Machine-learning estimates, not calculations

According to surrogate r2SCAN+rVV10, hexagonal LaCu2(0001) with a cubic Cs(110) overlayer has an interface separation energy of 0.9 J m-2.
At the surrogate r2SCAN+rVV10 level, orthorhombic NiB(010) with a trigonal Co2AlSi2(0001) overlayer shows an interface separation energy of 2.7 J m-2.
At the surrogate r2SCAN+rVV10 level, rhombohedral CuInO2(11-20) with a cubic ScPd3(100) overlayer (remark: this method failed a lab check: work of separation) shows an interface separation energy of 2.69 J m-2.
According to surrogate r2SCAN+rVV10, rhombohedral Y6WO12(01-12) with a cubic Ta(110) overlayer (remark: this method failed a lab check: work of separation) has an interface separation energy of 1.97 J m-2.
According to surrogate r2SCAN+rVV10, R32 Ni3S2(10-11) on P21/c MoO2(010) has an interface separation energy of 0.69 J m-2.
According to surrogate r2SCAN+rVV10, CuAu(101) on Nb2O5(111) (B-type pentoxide structure) (remark: this method failed a lab check: a work of adhesion's change between two substrates) has a work of interfacial separation per unit area of 0.7 J m-2.
According to surrogate r2SCAN+rVV10, an Y(0001) coating on TiSi2(001) (C49 type) (remark: this method has passed no lab check, and failed one on pairs that react) has a work of interfacial separation per unit area of 2.99 J m-2.
At the surrogate r2SCAN+rVV10 level, cubic BP(100) with a hexagonal WN(10-12) overlayer (remark: this method failed a lab check: work of separation) shows an interface separation energy of 3.98 J m-2.
At the surrogate r2SCAN+rVV10 level, cubic Rb2S(111) with a tetragonal In(110) overlayer (remark: this method failed a lab check: work of separation) shows an interface separation energy of 0.43 J m-2.
At the surrogate r2SCAN+rVV10 level, tetragonal NbGa3(001) with an orthorhombic SrRuO3(100) overlayer shows an interface separation energy of 2.49 J m-2.
At the surrogate r2SCAN+rVV10 level, P63/mmc C(0001) on C2/c Cu6Sn5(110) shows an interface separation energy of 0.42 J m-2.
According to surrogate r2SCAN+rVV10, cubic PtIn2(110) with a tetragonal TiGa3(001) overlayer has an interface separation energy of 2.25 J m-2.
According to surrogate r2SCAN+rVV10, cubic V3Ge(110) with a cubic Na(110) overlayer has an interface separation energy of 1.45 J m-2.
According to surrogate r2SCAN+rVV10, tetragonal BiOF(001) with a cubic NiSi2(110) overlayer (remark: this method failed a lab check: work of separation) has an interface separation energy of 0.39 J m-2.
According to surrogate r2SCAN+rVV10, P-3m1 Ag2F(01-11) on P-3m1 SnS2(0001) (remark: this method failed a lab check: work of separation) has an interface separation energy of 0.75 J m-2.
At the surrogate r2SCAN+rVV10 level, orthorhombic BaB2Se6(001) with a tetragonal TiGa3(001) overlayer (remark: this method failed a lab check: work of separation) shows an interface separation energy of 1.7 J m-2.
At the surrogate r2SCAN+rVV10 level, cubic LaMg3(111) with a hexagonal Ho(0001) overlayer shows an interface separation energy of 2.16 J m-2.
According to surrogate r2SCAN+rVV10, cubic Nb3Ge(111) with a hexagonal Ti5Si3(0001) overlayer has an interface separation energy of 4.46 J m-2.
At the surrogate r2SCAN+rVV10 level, cubic LaPb3(100) with a tetragonal Zr3Te(100) overlayer shows an interface separation energy of 1.82 J m-2.
According to surrogate r2SCAN+rVV10, tetragonal TaAs(001) with a hexagonal Nb3S4(10-10) overlayer has an interface separation energy of 2.55 J m-2.
According to surrogate r2SCAN+rVV10, SiO2(100) [P4_12_12] with a tetragonal W5Si3(110) overlayer (remark: this method failed a lab check: work of separation) has an interface separation energy of 2.48 J m-2.
According to surrogate r2SCAN+rVV10, a Ti(0001) coating on B-type pentoxide-structured Ta2O5(111) (remark: this method failed a lab check: a work of adhesion's change between two substrates) has a work of interfacial separation per unit area of 3.2 J m-2.
At the surrogate r2SCAN+rVV10 level, tetragonal Sr3Ti2O7(001) with an orthorhombic Ni3B(011) overlayer (remark: this method failed a lab check: work of separation) shows an interface separation energy of 1.75 J m-2.
At the surrogate r2SCAN+rVV10 level, cubic Cs2SnCl6(100) with a cubic TbMg(100) overlayer (remark: this method failed a lab check: work of separation) shows an interface separation energy of 1.06 J m-2.
At the surrogate r2SCAN+rVV10 level, cubic RuAl(100) with a tetragonal Mo2B(001) overlayer shows an interface separation energy of 6.28 J m-2.
According to surrogate r2SCAN+rVV10, cubic ZrRu(100) with a cubic Cu(100) overlayer has an interface separation energy of 3.5 J m-2.
According to surrogate r2SCAN+rVV10, hexagonal InN(11-20) with a cubic SrZrO3(110) overlayer has an interface separation energy of 1.51 J m-2.
According to surrogate r2SCAN+rVV10, rhombohedral KHoS2(10-14) with a cubic Mo3Si(110) overlayer (remark: this method failed a lab check: work of separation) has an interface separation energy of 1.78 J m-2.
According to surrogate r2SCAN+rVV10, CoAl(110) on HfSi2(101) (C49 structure) (remark: this method has passed no lab check, and failed one on pairs that react) has a work of interfacial separation per unit area of 3.18 J m-2.
According to surrogate r2SCAN+rVV10, Pmc21 InGaN2(010) [wurtzite (10-10)] on I4/mmm CaO2(001) has an interface separation energy of 1.01 J m-2.
At the surrogate r2SCAN+rVV10 level, rhombohedral Tl2O(0001) with a tetragonal TbVO4(100) overlayer shows an interface separation energy of 0.44 J m-2.
According to surrogate r2SCAN+rVV10, hexagonal CdBr2(0001) with a cubic K2PdCl6(111) overlayer has an interface separation energy of 0.2 J m-2.